Surrogate-model predictions

Calculations on a pair made of a potassium interstitial defect and a tellurium atom occupying an oxygen lattice site (K_{i}–Te_{O}) in sapphire (Al2O3) with surrogate hybrid DFT (HSE06) yield a binding energy E_b ((Te_{O}–K_{i})⁺ from Te_{O}⁰ + K_{i}⁺, isolated defects minus complex) of 0.33 eV.